Surrogate-model predictions

1. body-centered cubic Nb (110) on Cu3Au-type NbIr3 (110): ML-r²SCAN+rVV10 work of separation per unit area 5.71 J/m^2
2. hexagonal AlB2 (10-12) on cubic TmMg (100): ML-r²SCAN+rVV10 work of separation per unit area 3.5 J/m^2
3. orthorhombic BaAg2 (112) on B1 NdSb (100): ML-r²SCAN+rVV10 work of separation per unit area 0.99 J/m^2
4. wurtzite-stannite Cu2CdSiS4 (010) on scheelite-type CaWO4 (101): ML-r²SCAN+rVV10 work of separation per unit area 0.43 J/m^2